tetragonal Sr2MgPd9 (P4/mmm) was studied in ML-r²SCAN, where its hyperbolic window width equals 0.000 eV.